Rough figures, taken from calculations and perturbed at random

cassiterite (stannic oxide), Zn–Zn defect pair (ZnSn–ZnSn) by approximate hybrid DFT (HSE06) (remark: Zn_Sn–Zn_Sn(-4) may not be converged) → trap level Et − Ev (3-/4-) 2.98 eV
ordered Hf0.5Zr0.5O2 (space group Pc), Ti–H defect pair (Ti_Hf–H_i), alloy with ordered site occupancy by approximate hybrid DFT (HSE06) → trap depth Ec − Et (2-/3-) 0.11 eV